{"formula": "YSb2", "sg": "Cmce", "xc": "ML-r2SCAN+rVV10", "interband ε2 (1.25 eV)": 17.1}
{"formula": "SrZn2TeO6", "sg": "R3", "xc": "ML-DFT-r2SCAN", "vibrational free energy (200 K) [meV/atom]": 48.5}